Properties predicted by machine learning for real and hypothetical materials

Within ML-r2SCAN+rVV10 with HSE06 band edges, Pd(100) [Fm-3m]/BiOCl(001) [P4/nmm] (remark: this method failed a lab check) is found to have an n-SBH of -0.09 eV. Im-3m Nb(100) on R3m MoS2(0001) was studied in ML-r2SCAN+rVV10 with HSE06 band edges (remark: this method failed a lab check), where its n-SBH equals 0.66 eV. Zr(0001) [P63/mmc]/Rb2O(100) [Fm-3m] was studied in ML-r2SCAN+rVV10 with HSE06 band edges (remark: this method failed a lab check), where its n-SBH equals 2.15 eV. Within ML-r2SCAN+rVV10 with HSE06 band edges, TiAl3(001) [I4/mmm]/BaZrO3(100) [Pm-3m] (remark: this method failed a lab check) is found to have an n-SBH of 0.85 eV. Within ML-r2SCAN+rVV10 with HSE06 band edges, Nb4AlC3(0001) [P63/mmc]/BAs(110) [F-43m] (remark: this method failed a lab check) is found to have an n-SBH of 1.20 eV. Within ML-r2SCAN+rVV10 with HSE06 band edges, PtCoO2(11-20) [R-3m]/CdF2(111) [Fm-3m] (remark: this method failed a lab check) is found to have an n-SBH of 0.56 eV. HoS(100) [Fm-3m]/NaCl(100) [Fm-3m], lattice match 2 was studied in ML-r2SCAN+rVV10 with HSE06 band edges (remark: this method failed a lab check; 4f levels left out), where its n-SBH equals 0.74 eV. Within ML-r2SCAN+rVV10 with HSE06 band edges, R-3m Bi(0001) on P63mc CdSe(10-10) (remark: this method failed a lab check) is found to have an n-SBH of 0.18 eV. Within ML-r2SCAN+rVV10 with HSE06 band edges, Fm-3m Co2FeAl(110) on P4/mmm TlAlF4(001) (remark: this method failed a lab check) is found to have an n-SBH of 2.34 eV. Within ML-r2SCAN+rVV10 with HSE06 band edges, Pd2Si(10-10) [P-62m]/Mg2NF(001) [I41/amd] (remark: this method failed a lab check) is found to have an n-SBH of 1.74 eV. Within ML-r2SCAN+rVV10 with HSE06 band edges, I4/mmm In(001) on Fm-3m LaP(100) (remark: this method failed a lab check) is found to have an n-SBH of -0.47 eV. Within ML-r2SCAN+rVV10 with HSE06 band edges, Pm-3m Ti3InN(100) on I4/mmm SnF4(001) (remark: this method failed a lab check) is found to have an n-SBH of 0.06 eV. Within ML-r2SCAN+rVV10 with HSE06 band edges, Co(111) [Fm-3m]/BaMg2Bi2(0001) [P-3m1] (remark: this method failed a lab check) is found to have an n-SBH of 0.20 eV. P63/mmc Sm(0001) on R-3m LaCuO2(01-12) was studied in ML-r2SCAN+rVV10 with HSE06 band edges (remark: this method failed a lab check; 4f levels left out), where its n-SBH equals 0.81 eV. Rh(110) [Fm-3m]/Pb2O3(100) [P21/c] was studied in ML-r2SCAN+rVV10 with HSE06 band edges (remark: this method failed a lab check), where its n-SBH equals 0.42 eV. Within ML-r2SCAN+rVV10 with HSE06 band edges, P63/mmc Ti(0001) on R-3m GeSb2Te4(0001) (remark: this method failed a lab check) is found to have an n-SBH of -0.10 eV.